* BeO (P42/mnm), Li on Be's site: ML-DD-RSH-CAM (remark: further charges may be stable) (0/-) CTL above the VBM 2.52 eV
* SnCuTb3S7 (P6_3, #173), Mg_Tb: ML-r2SCAN with HSE06 band edges (remark: further charges may be stable; 4f levels left out) (0/-) CTL above the VBM 0.64 eV
* ordered Zr0.25Ti0.75O2 (P-1, #2), Nb_Zr: ML-r2SCAN with HSE06 band edges (remark: further charges may be stable) (0/-) CTL above the VBM 3.73 eV
* ReYNSeF2 (R-3m, #166), O_F: ML-HSE (remark: further charges may be stable) (0/-) CTL above the VBM 0.16 eV
* GeO2 (P4_2/mnm, #136), Se_O: ML-r²SCAN (remark: further charges may be stable) (0/-) CTL above the VBM 3.81 eV
* SnY2BaSe6 (Pnnm), manganese replacing yttrium: ML-HSE (remark: further charges may be stable) (0/-) CTL above the VBM 0.26 eV
* YCuO2 (R-3m), Mg on Y's site: ML-r2SCAN with HSE06 band edges (remark: further charges may be stable) (0/-) CTL above the VBM 0.66 eV
* ZnH2 (Pa-3, #205), F_H: ML-r2SCAN with HSE06 band edges (remark: further charges may be stable) (0/-) CTL above the VBM 2.30 eV
* BaGa(BO3)F2 (P63/m), Be on B's site: ML-HSE (remark: further charges may be stable) (0/-) CTL above the VBM 1.44 eV
* ZnRaF4 (Cmc2_1, #36), O_F: ML-HSE (remark: further charges may be stable) (0/-) CTL above the VBM 2.70 eV
* VK3O3Se (P2_1/m, #11), Ir_V: ML-HSE (remark: further charges may be stable) (0/-) CTL above the VBM 2.73 eV
* MgZn3Te4 (Pmn21), Li on Mg's site: ML-r2SCAN+rVV10 with HSE06 band edges (remark: further charges may be stable) (0/-) CTL above the VBM 0.11 eV
* AgCd2AlS4 (I-42m), Fe on Al's site: ML-DD-RSH-CAM (remark: further charges may be stable) (0/-) CTL above the VBM 1.92 eV
* HfAl2GeBi4O13 (P-1, #2), Fe_Hf: ML-DD-RSH-CAM (remark: further charges may be stable) (0/-) CTL above the VBM 0.75 eV
* Sr7SiB6O18 (R-3, #148), V_O: ML-r2SCAN with HSE06 band edges (remark: further charges may be stable) (0/-) CTL above the VBM 5.90 eV
* titanite-type TaAlCaO5, Li_Ca: ML-DD-RSH-CAM (remark: further charges may be stable) (0/-) CTL above the VBM 2.17 eV
* TiMgO3 (R3c, #161), Li_Mg: ML-HSE (remark: further charges may be stable) (0/-) CTL above the VBM 0.80 eV
* In3AlO6 (R-3), Li on In's site: ML-r2SCAN with HSE06 band edges (remark: further charges may be stable) (0/-) CTL above the VBM 1.28 eV
* BeSiAsP (Cc, #9), C_As: ML-r2SCAN with HSE06 band edges (remark: further charges may be stable) (0/-) CTL above the VBM 0.05 eV
* wurtz-kesterite SnCdAg2S4, Al_Sn: ML-r2SCAN+rVV10 with HSE06 band edges (remark: further charges may be stable) (0/-) CTL above the VBM 0.12 eV
* Sr3As2S6 (R3c, #161), V_S: ML-DD-RSH-CAM (remark: further charges may be stable) (0/-) CTL above the VBM 3.04 eV
* InAgTeSe (Cc, #9), V_Te: ML-DD-RSH-CAM (remark: further charges may be stable) (0/-) CTL above the VBM 1.07 eV
* Zn2OS (I-42d), Li on Zn's site: ML-r2SCAN with HSE06 band edges (remark: further charges may be stable) (0/-) CTL above the VBM 0.55 eV
* PuBaLiS3 (Cmcm, #63), Co_Ba: ML-HSE (remark: further charges may be stable) (0/-) CTL above the VBM 1.34 eV
* PdSO3 (P2_1/m, #11), V_O: ML-HSE (remark: further charges may be stable) (0/-) CTL above the VBM 2.41 eV
* AlLi5O4 (Pbca, #61), C_O: ML-r2SCAN with HSE06 band edges (remark: further charges may be stable) (0/-) CTL above the VBM 4.42 eV
* CuIn2PS2 (I-4m2), F on S's site: ML-HSE (remark: further charges may be stable) (0/-) CTL above the VBM 0.98 eV
* Al7Zn8GaO20 (P3m1), Al on Zn's site: ML-r2SCAN with HSE06 band edges (remark: further charges may be stable) (0/-) CTL above the VBM 4.47 eV
* CuSr2O2Br (R-3m, #166), C_O: ML-r2SCAN with HSE06 band edges (remark: further charges may be stable) (0/-) CTL above the VBM 2.94 eV
* InZnAsTe (R3m, #160), Sn_In: ML-r2SCAN+rVV10 with HSE06 band edges (remark: further charges may be stable) (0/-) CTL above the VBM 1.28 eV
* FeTlTe2 (I-42d, #122), V_Tl: ML-r2SCAN+rVV10 with HSE06 band edges (remark: further charges may be stable) (0/-) CTL above the VBM 0.06 eV
* Pd2La2O5 (P4_2/m, #84), Mg_La: ML-HSE (remark: further charges may be stable) (0/-) CTL above the VBM 0.38 eV